Estimates, from a fitted model

compound | ML-estimated volume per atom V₀ [Å³]
Cu0.4Fe0.6CoO2 (R-3m) 10.5
Cu2S7N2 20
AgFH2O3PbS 13.2
SrHgSO3F3 14.1
Br3Sc 30
VBPO6 11.1
NdSb2IO4 18.4
Al4Mg4Dy3 22